Machine-learning estimates, not calculations

According to ML-r2SCAN+rVV10, the P42/mnm MgF2(110)/I-42d AgAlSe2(101) interface has a work of interfacial separation of 0.7 J m⁻². At the ML-r2SCAN+rVV10 level, Im-3m W(110) on I4/mmm Dy2O2Te(103) (remark: this method failed a lab check: work of separation) shows a work of interfacial separation of 1.9 J m⁻². According to ML-r2SCAN+rVV10, the I4/mmm TiH2(101)/Fm-3m LiI(100) interface (remark: this method failed a lab check: work of separation) has a work of interfacial separation of 0.3 J m⁻². According to ML-r2SCAN+rVV10, the Pm-3m Ba3SnO(111)/P-3m1 Sc2C(10-10) interface has a work of interfacial separation of 1.6 J m⁻². According to ML-r2SCAN+rVV10, the Pm-3m TiRe(111)/I-4 Ni3P(110) interface has a work of interfacial separation of 4.5 J m⁻². At the ML-r2SCAN+rVV10 level, the Pm-3m AuZn(100)/P-31m CdAs2O6(10-12) interface (remark: this method failed a lab check: work of separation) shows a work of interfacial separation of 2 J m⁻². According to ML-r2SCAN+rVV10, Fm-3m Co(111) on Fd-3m ZrMo2(100) has a work of interfacial separation of 4 J m⁻². According to ML-r2SCAN+rVV10, Zr(0001)/Li-terminated LiAlO2(101) (remark: this method failed a lab check: a work of adhesion's change between two substrates) has a work of separation (WoS) of 1.2 J m⁻². According to ML-r2SCAN+rVV10, the P-6m2 ZrTe(11-20)/Cmcm TaB(010) interface has a work of interfacial separation of 3.2 J m⁻². At the ML-r2SCAN+rVV10 level, the Pm-3m TmAu(111)/Fm-3m Au(110) interface shows a work of interfacial separation of 3.4 J m⁻². According to ML-r2SCAN+rVV10, the P6/mmm BaAg5(0001)/Cmcm BaPdS2(010) interface (remark: this method failed a lab check: work of separation) has a work of interfacial separation of 1.1 J m⁻². At the ML-r2SCAN+rVV10 level, the Fm-3m PtSn2(111)/P4/mmm K2PtCl4(100) interface (remark: this method failed a lab check: work of separation) shows a work of interfacial separation of 0.3 J m⁻². According to ML-r2SCAN+rVV10, the C2/c GdNbO4(22-1)/R-3m RbTmO2(10-14) interface has a work of interfacial separation of 1.2 J m⁻². At the ML-r2SCAN+rVV10 level, the Fm-3m Ag(111)/P63/mmc TaS2(0001) interface shows a work of interfacial separation of 1.3 J m⁻². At the ML-r2SCAN+rVV10 level, Fm-3m Ca(110) on C2/c SrGa4O7(110) (remark: this method failed a lab check: work of separation) shows a work of interfacial separation of 2.3 J m⁻². According to ML-r2SCAN+rVV10, the Pnma Ru2Si(100)/Fm-3m Ni(100) interface has a work of interfacial separation of 4.4 J m⁻².